Surrogate-model predictions

{"compound": "monoclinic ZrO2", "space_group": "P21/c", "system": "Ag on Zr's site next to interstitial Cl", "method": "estimated HSE", "binding energy (positive if they attract) (Ag_Zr(0) + Cl_i(+1) → Ag_Zr–Cl_i(+1)) [eV]": 1.23}
{"compound": "monoclinic ordered Hf0.5Zr0.5O2", "space_group": "Pc", "system": "complex formed by antisite O on the Zr sublattice and interstitial N, ordered alloy", "method": "estimated HSE", "binding energy (positive if they attract) (O_Zr(0) + N_i(+2) → O_Zr–N_i(+2)) [eV]": 2.06}
{"compound": "quartz (O2Si)", "space_group": "P3221", "system": "complex formed by a Nb substitutional on Si and a Sn substitutional on Si", "method": "surrogate HSE", "binding energy (positive if they attract) (Nb_Si(+1) + Sn_Si(0) → Nb_Si–Sn_Si(+1)) [eV]": 0.05}
{"compound": "m-HfO2", "system": "complex formed by a Nb substitutional on Hf and interstitial F", "method": "ML-HSE", "binding energy (positive if they attract) (Nb_Hf(+1) + F_i(-1) → Nb_Hf–F_i(0)) [eV]": 0.35}
{"compound": "wurtzite GaN", "system": "complex formed by a Mn substitutional on Ga and interstitial Cu", "method": "ML-HSE", "binding energy (positive if they attract) (Mn_Ga(+1) + Cu_i(+1) → Mn_Ga–Cu_i(+2)) [eV]": 0.38}
{"compound": "CuAu-I ordered InGaAs2", "space_group": "P-4m2", "system": "F on As's site next to Se on As's site, an ordered alloy", "method": "ML-predicted HSE", "binding energy (positive if they attract) (Fermi level at mid-gap) [eV]": 0}
{"compound": "cuprite Cu2O", "system": "complex formed by a Ge substitutional on Cu and a Lu substitutional on Cu", "method": "estimated HSE", "binding energy (positive if they attract) (between neutral defects) [eV]": 0.31}
{"compound": "sapphire (Al2O3)", "system": "complex formed by interstitial Cr and interstitial Li", "method": "estimated HSE", "binding energy (positive if they attract) (between neutral defects) [eV]": 1.74}